crystal	symmetry	case	method	remark	result
GaSnB$_2$SbO$_9$ (010) surface	Cc	-	ML-r²SCAN	-	ionization energy 7.7 eV
TlCaReO5	P-1	O vacancy	ML-DD-RSH-CAM	further charges may be stable	transition level above valence band (+1/0) 3.4 eV